Machine-learning estimates, not calculations

compound & symmetry & system & method & remark & result \\
\hline
3C-SiC & - & Na on Si's site next to interstitial K & ML-HSE06 & shallow levels aren't counted & 0/-1 ionization level above the VBM 0.84 eV \\
monoclinic HfO2 & P21/c & K on Hf's site next to interstitial vanadium (V, which isn't a vacancy) & surrogate hybrid DFT (HSE06) & shallow levels aren't counted & transition level below conduction band (-2/-3) 0.93 eV \\